| Compound | Space group | Functional | Ionization potential [eV] |
|---|---|---|---|
| Ga1 Ge1 Li1 O4(110) surface | No. 74 | ML-r²SCAN | 6.6 |